Machine-learning estimates for possibly hypothetical materials (not first-principles results)

a-Si0.67Ba0.22B0.11O1.725 / ML-r2SCAN with HSE06's shift (remark: a learned potential made the glass; this method failed a lab check) / predicted Tauc gap 6.4 eV
a-AlHfOxNy (Al:Hf = 52:48, O:N = 50:50) / ML-r2SCAN with HSE06's shift (remark: a learned potential made the glass; this method failed a lab check) / predicted Tauc gap 3.7 eV
a-Ge0.32Se0.56S0.12 / ML-r2SCAN with HSE06's shift (remark: a learned potential made the glass; this method failed a lab check) / predicted Tauc gap 1.7 eV
amorphous Zr₂₃.₈Ba₈.₂Nb₃.₅O₆₄.₅ / ML-r2SCAN with HSE06's shift (remark: a learned potential made the glass; this method failed a lab check) / predicted Tauc gap 4.9 eV
Hf-Si-Al-O glass (cation ratio Hf:Si:Al = 77:19:4) / ML-r2SCAN with HSE06's shift (remark: a learned potential made the glass; this method failed a lab check) / predicted Tauc gap 5.7 eV
a-SiTaBOxNy (Si:Ta:B = 60:27:13, O:N = 71:29) / ML-r2SCAN with HSE06's shift (remark: a learned potential made the glass; this method failed a lab check) / predicted Tauc gap 3.9 eV
a-La0.12As0.1Se0.78 / ML-r2SCAN with HSE06's shift (remark: a learned potential made the glass; this method failed a lab check) / predicted Tauc gap 1.6 eV
Ti-Al-O glass (cation ratio Ti:Al = 87:13) / ML-r2SCAN with HSE06's shift (remark: a learned potential made the glass; this method failed a lab check) / predicted Tauc gap 4.0 eV
amorphous Lu39As11Se50 / ML-r2SCAN with HSE06's shift (remark: a learned potential made the glass; this method failed a lab check) / predicted Tauc gap 2.3 eV
a-Nb0.33Ge0.15Sb0.28Se0.24 / ML-r2SCAN with HSE06's shift (remark: a learned potential made the glass; this method failed a lab check) / predicted Tauc gap 1.6 eV
amorphous Sb21As3Te44Se32 / ML-r2SCAN with HSE06's shift (remark: a learned potential made the glass; this method failed a lab check) / predicted Tauc gap 0.7 eV
a-In0.91P0.09O1.59 / ML-r2SCAN with HSE06's shift (remark: a learned potential made the glass; this method failed a lab check) / predicted Tauc gap 2.3 eV
a-BYSiAlOxNy (B:Y:Si:Al = 45:21:22:12, O:N = 55:45) / ML-r2SCAN with HSE06's shift (remark: a learned potential made the glass; this method failed a lab check) / predicted Tauc gap 4.6 eV
Zr-Hf-Nb-O glass (cation ratio Zr:Hf:Nb = 79:11:10) / ML-r2SCAN with HSE06's shift (remark: a learned potential made the glass; this method failed a lab check) / predicted Tauc gap 4.6 eV
a-Si0.08Te0.35Se0.57 / ML-r2SCAN with HSE06's shift (remark: a learned potential made the glass; this method failed a lab check) / predicted Tauc gap 0.9 eV
a-Bi0.35In0.18Ge0.39Se0.08 / ML-r2SCAN with HSE06's shift (remark: a learned potential made the glass; this method failed a lab check) / predicted Tauc gap 0.3 eV
a-Ti0.38Al0.35Si0.27O1.825 / ML-r2SCAN with HSE06's shift (remark: a learned potential made the glass; this method failed a lab check) / predicted Tauc gap 4.4 eV
amorphous Zr73Hf21Ta6 oxide / ML-r2SCAN with HSE06's shift (remark: a learned potential made the glass; this method failed a lab check) / predicted Tauc gap 5.0 eV
amorphous B63La28Sr9 oxynitride with 50% N / ML-r2SCAN with HSE06's shift (remark: a learned potential made the glass; this method failed a lab check) / predicted Tauc gap 4.0 eV
a-Al0.67B0.18Mg0.11Si0.04O1.465 / ML-r2SCAN with HSE06's shift (remark: a learned potential made the glass; this method failed a lab check) / predicted Tauc gap 5.8 eV
amorphous Si48Bi34Pd18 oxide / ML-r2SCAN with HSE06's shift (remark: a learned potential made the glass; this method failed a lab check) / predicted Tauc gap 3.8 eV
a-Hf0.63Si0.3Ta0.07O2.035 / ML-r2SCAN with HSE06's shift (remark: a learned potential made the glass; this method failed a lab check) / predicted Tauc gap 5.4 eV
a-B0.54P0.2Al0.18Li0.08O1.62 / ML-r2SCAN with HSE06's shift (remark: a learned potential made the glass; this method failed a lab check) / predicted Tauc gap 7.6 eV
a-Hf0.47In0.27Sn0.24Si0.02O1.865 / ML-r2SCAN with HSE06's shift (remark: a learned potential made the glass; this method failed a lab check) / predicted Tauc gap 3.6 eV